These calculated values have been blurred a little, so none is exact

compound & space group & case & functional & remark & result \\
\hline
monoclinic ordered Hf₀.₅Zr₀.₅O₂ & Pc & F_{O}–Vac_{Zr} center, an ordered alloy & approximate HSE & F_O–v_Zr can rearrange into a lower defect; v_Zr can rearrange into a lower defect & binding energy E_b for (F_{O}–Vac_{Zr})′′′ formed from F_{O}• + Vac_{Zr}′′′′ (positive means attraction) 1.53 eV \\
HfO2 & Pca21 & C on O's site next to Zr on Hf's site & approximate HSE & - & binding energy E_b for (C_{O}–Zr_{Hf})••• formed from C_{O}••• + Zr_{Hf}× (positive means attraction) -0.04 eV \\
Ga1 N1 & - & Mg_{Ga}–Mn_{Ga} center & approximate HSE & - & binding energy E_b for (Mg_{Ga}–Mn_{Ga})× formed from Mg_{Ga}′ + Mn_{Ga}• (positive means attraction) 0.57 eV \\
diamond cubic Si & Fd-3m & Bi on Si's site next to S on Si's site & approximate HSE & - & binding energy E_b for neutral pair from neutral constituents (positive means attraction) 1.81 eV \\
monoclinic Ga1 In1 O4 Zn1 & P2/m & Al_{Ga}–Hf_{In} center, an ordered alloy & approximate HSE & - & binding energy E_b for neutral pair from neutral constituents (positive means attraction) 0.16 eV \\
alpha-Al2O3 & R-3c & Ga on Al's site next to N on O's site & approximate HSE & - & binding energy E_b for (Ga_{Al}–N_{O})× formed from Ga_{Al}× + N_{O}× (positive means attraction) 0.09 eV \\
C-type Y₂O₃ & - & Hᵢ–Oᵢ center & approximate HSE & - & binding energy E_b for (Hᵢ–Oᵢ)′ formed from Hᵢ• + Oᵢ′′ (positive means attraction) 0.55 eV \\
4H-SiC & P6₃mc & P_{C}–Sc_{Si} center & approximate HSE & - & binding energy E_b for neutral pair from neutral constituents (positive means attraction) 3.39 eV \\